compound; space group; case; method; remark; result
Na2Ga2B2TeO10; P21/c; -; ML-HSE06 hybrid DFT; -; high-frequency dielectric constant ε∞ 2.9
BiPdSr; P6_3/mmc; -; ML-r²SCAN+rVV10; -; elastic shear modulus 20 GPa
Bi3SbS3O3; P2_1/m; antisite Bi on the Sb sublattice; ML-r²SCAN+rVV10 with HSE06 band edges; further charges may be stable; (0/+) CTL above the VBM 0.3 eV
NiAl(110) on top of Al2SiO5(101); -; -; ML-r²SCAN+rVV10 with HSE06 band edges; -; barrier height ΦBn 2.7 eV
Ir(001) on top of CaO(110); -; -; ML-r²SCAN+rVV10 with HSE06 band edges; -; barrier height ΦBn 2.5 eV
1L-MoSe2 channel with an a-TbO1.29N0.14 dielectric; -; -; ML-r²SCAN with hybrid band edges; "a learned potential made the glass; this method failed a lab check; 4f levels left out"; CBO (Tb1O1.29N0.14 relative to MoSe2) 2.7 eV
In8As7N; Ibca; In_i migration, ion charge: 3, path: the easiest; ML-HSE06 on a learned potential's paths; -; Em 0.7 eV
Ga7InMg4Te16; P222_1; -; ML-r2SCAN meta-GGA; -; E_form -0.6 eV atom⁻¹
Sr8AsN4; R-3; (0001) surface; ML-r2SCAN meta-GGA; -; E_vac − EF 3.1 eV
bilayer AgAsO2; -; -; ML-r²SCAN+rVV10; this method failed a lab check; ideal work of separation 0.36 J/m^2
AlMg2CuSe4; I-42m; Li at the Mg position; ML-HSE06 hybrid DFT; further charges may be stable; (−/0) CTL above the VBM 0.4 eV
Cd2Zn3Be6MgTe12; P1; -; ML-r2SCAN meta-GGA; -; r2SCAN high-frequency relative permittivity 7.1
Pna21 ZnCl2(010) on Cmc21 BaZnF4(010); -; -; ML-r²SCAN+rVV10 with HSE06 band edges; -; VBO (ZnCl2 relative to BaZnF4) 1.4 eV
Ir5Ni3FeTa; P-6m2; -; ML-r2SCAN meta-GGA; -; bulk modulus K 281 GPa
GaDy3S6(0 2 1) surface; Cmc2_1; -; ML-r2SCAN meta-GGA; -; E_surf 0.6 J/m^2
Hf8Y4Si3TeSe6S2; R3m; -; ML-r2SCAN meta-GGA; -; elastic shear modulus 58 GPa
In2ZrSc4(1 -1 1) surface; P-1; -; ML-r²SCAN+rVV10; -; E_vac − EF 3.8 eV
Bi4AgLi3Se4S4; R3m; -; ML-HSE06 hybrid DFT; -; estimated Eg 1.3 eV
Be4B/Ga2AsSb(110) interface; -; -; ML-r²SCAN with HSE06 band edges; this method failed a lab check; barrier height ΦBn -0.1 eV
MnSnMoO6; P4/nbm; -; ML-r2SCAN meta-GGA; without LO-TO splitting; highest-frequency Γ mode without LO–TO splitting 794 cm-1
AlScCa2S5; Cmc2_1; migration of the Al vacancy, ion charge: 1, path: the easiest; ML-HSE06 on a learned potential's paths; -; Em 1.1 eV
CaSr3S4; Pmn2_1; -; ML-r2SCAN meta-GGA; -; elastic shear modulus 24 GPa
Ga3IrSc3Ge2(10-11) surface; P-62m; -; ML-r2SCAN meta-GGA; -; E_vac − EF 3.8 eV
CeMg3B; Pm-3m; (100) surface; ML-r²SCAN+rVV10; -; E_surf 1.0 J/m^2
BL CuTeBr; -; -; ML-r²SCAN+rVV10; this method failed a lab check; ideal work of separation 0.32 J/m^2
perovskite dysprosium orthogallate(1 0 0) surface; -; from the bulk band edges; ML-r2SCAN meta-GGA; 4f levels left out; E_vac − E_VBM 7.1 eV
V2BaTeO8; P2_1/c; N at the O position, in the growth that favours it most; ML-r²SCAN with HSE06 band edges; further charges may be stable; defect formation energy with EF halfway between the VBM and CBM 3.4 eV
Ge5Si11; Cm; Pt at the Ge position, in the growth that favours it most; ML-r²SCAN with HSE06 band edges; further charges may be stable; defect formation energy with EF halfway between the VBM and CBM 2.3 eV
junction between SrSnO3 and NaSbO3 grown on SrTiO3(001); -; -; an ML model of a dielectric-dependent hybrid with spin–orbit coupling; this method failed a lab check; VBO (SrSnO3 relative to NaSbO3) 0.1 eV
AuPS4; P-1; O on S's site, in the growth that favours it most; ML-r²SCAN+rVV10 with HSE06 band edges; further charges may be stable; defect formation energy with EF halfway between the VBM and CBM 0.7 eV
TaCr2/GaAs(110) interface; -; -; ML-r²SCAN with HSE06 band edges; this method failed a lab check; barrier height ΦBn 0.5 eV
GeHf3O8; Immm; Ge-site vacancy, in the growth that favours it most; ML-r²SCAN with HSE06 band edges; further charges may be stable; defect formation energy with EF halfway between the VBM and CBM 3.4 eV